Machine-learning estimates, not calculations

When a P6322 Ni3N(0001)/R3m InSe(0001) stack is calculated with ML-predicted r2SCAN+rVV10 (remark: this method failed a lab check: work of separation), the W_sep is 1.25 J m⁻².
We ran ML-predicted r2SCAN+rVV10 on Fd-3m PrPt2(100) on Im-3m Fe(110) and found that its W_sep is 3.61 J m⁻².